Approximate values: calculated results with some random noise added.

The approximate HSE06 prediction for the pairing energy (positive means attraction) for neutral pair from neutral constituents of a nearest-neighbor Sn_Hf–Cu_i pair in monoclinic HfO2 is about 0.74 eV.
Checked the approximate HSE06 pairing energy (positive means attraction) for neutral pair from neutral constituents for a nearest-neighbor F_S–W_Mo pair in molybdenite (MoS2) (No. 194) and got about 0.0 eV.
For the pairing energy (positive means attraction) for neutral pair from neutral constituents for a nearest-neighbor B_Ga–In_Ga pair in hexagonal GaN, the approximate HSE06 value is about 0.32 eV.
The approximate HSE06 prediction for the pairing energy (positive means attraction) for neutral pair from neutral constituents of Cd on Ga's site next to Sn on Ga's site in wurtzite GaN (P63mc) is about 2.93 eV.
The approximate HSE06 prediction for the pairing energy (positive means attraction) for neutral pair from neutral constituents of a nearest-neighbor C_Si–V_Si pair in zinc-blende Si0.5Ge0.5 (No. 216, ordered mixed crystal) (remark: C_Si–v_Si(0) can rearrange into a lower defect; C_Si–v_Si can rearrange into a lower defect; C_Si(0) can rearrange into a lower defect) is about 1.08 eV.
Going by approximate HSE06, the pairing energy (positive means attraction) for neutral pair from neutral constituents for Mg on Ga's site next to a vacancy of Ga in wurtzite GaN (P63mc) (remark: the host may rearrange around Mg_Ga–v_Ga(0); Mg_Ga–v_Ga can rearrange into a lower defect) should be about 1.44 eV.
The approximate HSE06 pairing energy (positive means attraction) for neutral pair from neutral constituents for Be on B's site next to a vacancy of As in cubic BAs (F-43m) (remark: Be_B–v_As can rearrange into a lower defect; v_As(0) can rearrange into a lower defect) is about 2.6 eV.
Based on approximate HSE06, the pairing energy (positive means attraction) for neutral pair from neutral constituents for Mo on W's site next to P on Se's site in 2H-WSe2 (P63/mmc) is estimated at about 0.47 eV.
Approximate HSE06 puts the pairing energy (positive means attraction) for neutral pair from neutral constituents for a nearest-neighbor Cd_In–Se_P pair in ZB InP at about 1.78 eV.
The predicted pairing energy (positive means attraction) for neutral pair from neutral constituents for Zr on Hf's site next to interstitial O in monoclinic HfO2 (P21/c), using approximate HSE06, is -0.22 eV.
The approximate HSE06 number for the pairing energy (positive means attraction) for neutral pair from neutral constituents of a nearest-neighbor F_i–H_i pair in wurtzite GaN (No. 186) (remark: F_i–H_i can rearrange into a lower defect; F_i can rearrange into a lower defect) is about 3.91 eV.
The approximate HSE06 number for the pairing energy (positive means attraction) for neutral pair from neutral constituents of a nearest-neighbor V_O–V_O pair in sinoite (Si2N2O) is 0.14 eV.
Our approximate HSE06 estimate of the pairing energy (positive means attraction) for neutral pair from neutral constituents for a nearest-neighbor Cl_S–V_S pair in zinc-blende ZnS (No. 216) (remark: the host may rearrange around Cl_S–v_S(0)) is about 1.0 eV.
The pairing energy (positive means attraction) for neutral pair from neutral constituents obtained with approximate HSE06 for a nearest-neighbor Be_Al–Mg_Al pair in wurtzite AlN is about 0.61 eV.
The approximate HSE06 data give the pairing energy (positive means attraction) for neutral pair from neutral constituents for F on O's site next to a vacancy of Be in wurtzite BeO (P63mc) as about 8.10 eV.
